Estimated by a model fitted to DFT

diamond-cubic germanium (Fd-3m), Sb_i migration, charge state +3 by estimated DFT-HSE06 => migration barrier 1.43 eV
monoclinic zirconium oxide (P2_1/c), interstitial vanadium diffusion, charge state +3 by ML-estimated DFT-r2SCAN => migration barrier 2.31 eV
orthorhombic disilicon dinitride oxide (Cmc2_1), Ta_i migration, charge state +1 by ML-predicted DFT-r2SCAN => migration barrier 0.88 eV
zinc blende ZnSe (F-43m), diffusion of the Ti_Zn-V_Zn complex, charge state -2 by estimated DFT-r2SCAN => migration barrier 1.55 eV
polar orthorhombic hafnium dioxide (Pca2_1), diffusion of the C_O-V_O complex, charge state +2 by ML-predicted DFT-HSE06 => migration barrier 1.43 eV
zinc blende gallium(III) antimonide (F-43m), Se_i migration, charge state -2 by estimated DFT-r2SCAN => migration barrier 1.14 eV
zinc blende ZnTe (F-43m), As_i migration, charge state +1 by estimated DFT-r2SCAN => migration barrier 0.47 eV
diamond-cubic carbon (Fd-3m), B_i migration, charge state 0 by ML-DFT-HSE06 => migration barrier 1.6 eV
SiC (P63mc), As migration by the vacancy mechanism, 4H, on C's site, paired with a vacancy of C, charge +1 by surrogate DFT-HSE06 => migration barrier 5.42 eV
rock salt tantalum monocarbide (Fm-3m), diffusion of the Pd_C-V_C complex by ML-DFT-r2SCAN => migration barrier 3.9 eV
θ-aluminium oxide (C2/m), Cr_i migration, charge state +1 by ML-predicted DFT-HSE06 => migration barrier 0.42 eV
InGaAs2 (P-4m2), Sr migration by the interstitial mechanism, ordered zinc-blende, charge +2 by ML-estimated DFT-r2SCAN => migration barrier 1.23 eV